Machine-learning estimates, not calculations

Within ML-r2SCAN+rVV10, IrSi (011) with a TaSb<sub>2</sub> (20-1) overlayer is found to have a work of separation of 1.75 J/m2.